- BaMgSn2Te2O12 (P312), neutral O vacancy, O-rich: ML-r2SCAN defect formation enthalpy ΔH_f 3.00 eV
- CaFeCuAs₂ (I4̄m2), V_Fe⁰ defect, iron chemical potential at its upper limit: ML-r2SCAN defect formation enthalpy ΔH_f 0.38 eV
- crystalline Ti₃Al gate on ZrO₂, interfacial oxygen 7 nm⁻²: ML-r2SCAN (remark: a learned potential made the glass; this method failed a lab check) effective gate work function φ_m,eff 3.66 eV
- NaAlPtS₄ (Imma): ML-r2SCAN modulus of rigidity 28.7 GPa
- Fr3RhH6 (Fm-3m): ML-r2SCAN average electron effective mass 0.60 m0
- CuInMo₂O₈ (C2/c): ML-HSE06 ε_∞ 7.59
- double perovskite Ca₂LuNbO₆: ML-HSE06 estimated band gap 4.97 eV
- In₀.₀₆₂₅Al₀.₀₆₂₅Ga₀.₈₇₅As₀.₉₃₇₅Sb₀.₀₆₂₅/In₀.₈₁₂₅Ga₀.₁₈₇₅P interface grown on In₀.₁₂₅Ga₀.₈₇₅As(001): ML-HSE06 + SOC (remark: this method failed a lab check) barrier height for holes going from the first layer to the second layer 0.46 eV